Ba2MoO3F4 (Cc)
functional: ML-HSE06 hybrid DFT
electronic permittivity: 2.97

Nb2BaO6 (P-31m)
functional: ML-r2SCAN meta-GGA
electronic permittivity by r2SCAN: 4.00

Tl2PuCl5 (Pnma)
functional: ML-r²SCAN+rVV10 and PBEsol+U
electronic permittivity: 4.26

ZnMgAgF5 (C2/c)
functional: ML-r2SCAN meta-GGA
electronic permittivity: 2.31